Surrogate-model predictions for known or invented materials (not simulated directly).

[ML-r²SCAN+rVV10] (001) monoclinic LaK2RbSeS2 surface (P2_1/m, #11): E_vac − E_VBM = 2.85 eV
[ML-DFT (r2SCAN)] tetragonal ZrO2 (zirconia) (I4_1/amd, #141), (001)-oriented surface: E_vac − E_VBM = 6.87 eV
[ML-DFT (r2SCAN)] (110) cubic Sc2Y3B3O12 surface (Ia-3d, #230): E_vac − E_VBM = 5.74 eV
[ML-DFT (r2SCAN)] PbZr31O64 (P-42m), (001) surface: E_vac − E_VBM = 7.27 eV
[ML-DFT (r2SCAN)] (100) cubic PbTiF6 surface (P2_13, #198): E_vac − E_VBM = 8.97 eV
[ML-DFT (r2SCAN)] (120) monoclinic AlCaON surface (P2_1, #4): E_vac − E_VBM = 3.75 eV
[ML-DFT (r2SCAN)] WTeO6 (R-3), (10-11) surface: E_vac − E_VBM = 7.26 eV
[ML-DFT (r2SCAN)] KZnO (I4/mmm), (110) surface: E_vac − E_VBM = 3.35 eV
[ML-DFT (r2SCAN)] GaP3N6 (P6/mmm), (10-12) surface: E_vac − E_VBM = 5.96 eV
[ML-DFT (r2SCAN)] AuBiMnPoO6 (P21), (10-2) surface: E_vac − E_VBM = 4.66 eV
[ML-DFT (r2SCAN)] Ba2WO5 (Pnma), (210) surface: E_vac − E_VBM = 5.53 eV
[ML-DFT (r2SCAN)] ZnSi2O5 (P2/c), (011) surface: E_vac − E_VBM = 7.41 eV
[ML-r²SCAN+rVV10] (0001) trigonal NbHgBr6 surface (P-31c, #163): E_vac − E_VBM = 5.85 eV
[ML-DFT (r2SCAN)] Cs2SnTe4 (Pnma), (121) surface: E_vac − E_VBM = 4.40 eV
[ML-r²SCAN+rVV10] (001) monoclinic NpY2K3S6 surface (C2/m, #12): E_vac − E_VBM = 1.33 eV
[ML-r²SCAN+rVV10] (111) orthorhombic In3ZnSiTe3P3 surface (Fmm2, #42): E_vac − E_VBM = 5.33 eV
[ML-DFT (r2SCAN)] CaNiCo2O6 (Pnma), (111) surface: E_vac − E_VBM = 5.33 eV
[ML-r²SCAN+U] Mn2HfSi2O9 (Cm), (010) surface: E_vac − E_VBM = 6.81 eV
[ML-DFT (r2SCAN)] (101) monoclinic AlGaBeSiN4 surface (Pc, #7): E_vac − E_VBM = 5.66 eV
[ML-DFT (r2SCAN)] (110) orthorhombic CuNd2CsSe4 surface (Cmcm, #63) (remark: 4f levels left out): E_vac − E_VBM = 3.83 eV
[ML-DFT (r2SCAN)] (110) cubic ZrRaO3 surface (Pm-3m, #221): E_vac − E_VBM = 5.97 eV
[ML-r²SCAN+rVV10] NaVO2(OH)2 (C2), (100) surface: E_vac − E_VBM = 6.94 eV
[ML-DFT (r2SCAN)] (001) triclinic NiSr2TeO6 surface (P-1, #2): E_vac − E_VBM = 4.64 eV
[ML-r²SCAN+rVV10] (301) orthorhombic AlInMgS4 surface (Pnma, #62): E_vac − E_VBM = 6.32 eV